Estimated by a model fitted to DFT

compound, space group, case, theory, remark, result
diamond, -, 0 state of Be interstitial, surrogate r2SCAN, -, rate-limiting migration barrier 1.61 eV
zinc-blende InP, F-43m, Cd substituting for In paired with a Cu atom occupying an In site, ML-predicted HSE06, shallow levels aren't counted, transition level above valence band (-2/-3) 0.91 eV
h-BN, P63/mmc, single Br atom replacing N immediately neighbouring the Ga_B substitutional defect, ML-predicted HSE06, -, reaction energy gain for Br_N(0) + Ga_B(-2) → Br_N–Ga_B(-2) 2.02 eV
beta-Ga2O3, C2/m, C_O substitution next to substitutional iron on the gallium sublattice, surrogate HSE06, -, binding energy (positive if they attract) (C_O(0) + Fe_Ga(0) → C_O–Fe_Ga(0)) 0.02 eV
2H-MoS2, P63/mmc, Sb on Mo's site next to interstitial Ni, ML-estimated HSE06, -, neutral binding energy 1.31 eV
"hafnon, HfSiO4", -, La occupying one Hf site in the first coordination shell of N substituting for O, ML-predicted HSE06, -, "complex binding energy, La_Hf(-1) + N_O(+4) → La_Hf–N_O(+3) 1.89 eV"
alpha-CaF2, -, single Sr atom replacing Ca next to K occupying one Ca site, ML-estimated HSE06, shallow levels aren't counted, "0/-1 level, VBM-referenced 1.43 eV"
zinc-blende GaAs, -, Lu on Ga's site next to Si on As's site, ML-estimated HSE06, -, fixed-charge binding energy for Lu_Ga(0) + Si_As(-1) → Lu_Ga–Si_As(-1) -0.12 eV
hexagonal La2O3, P-3m1, Al replacing a La atom paired with a Li_La substitution, ML-predicted HSE06, shallow levels aren't counted, 0/-2 thermodynamic level (from VBM) 1.41 eV
cubic GaP, -, Li atom occupying a Ga site beside Cd at a Ga site, surrogate HSE06, -, binding energy (positive if they attract) (Fermi level at the valence band's top) 0.51 eV
germanium, -, Ni_i with charge +2, ML-estimated r2SCAN, -, migration enthalpy 0.41 eV
4H-SiC, P63mc, O on Si's site next to Sc on Si's site, ML-predicted HSE06, -, neutral complex dissociation energy 2.11 eV